Predictions of a model fitted to DFT for real and hypothetical materials (not calculations)

[an ML model of a learned potential] glassy Ga–Te (18 at.% Ga and 82 at.% Te): mass density ρm = 5.52 g cm⁻³
[ML-HSE06] Rh2InO4F (space group No. 10): predicted band gap = 2.25 eV
[ML-r²SCAN with HSE06 band edges] Ca4Al2Si2O11 (space group No. 5), vacancy on the aluminum sublattice (V(Al)), growth conditions giving the lowest defect formation energy (remark: further charges may be stable): formation energy for EF in the middle of the band gap = 0.11 eV
[ML-r2SCAN] Cr3RuO6 (space group No. 5), for T = 300 K: κ_lat without phonon-isotope scattering = 25.2 W m-1 K-1
[ML-r2SCAN] RuZn3–InP (100) interface: interfacial energy σ = 0.74 J/m²
[ML-r2SCAN] FeNi3–4H-SiC (000-1) interface: interfacial energy σ = 1.92 J/m²
[ML-PBEsol] V4AlC2P (0001) (space group No. 187): surface energy = 2.40 J/m²
[ML-r2SCAN] Ta6Nb18GaSn3Pt4 (space group No. 3): bare plasma frequency ωpl = 2.24 eV